Surrogate-model predictions

Formula, Case, Functional, Binding energy for Sc_Si(-1) + v_O(+2) → Sc_Si–v_O(+1) [eV]
"zircon, ZrSiO4", first-neighbour pair formed by the Sc-on-Si substitution and the V_O defect, ML-HSE06, 1.69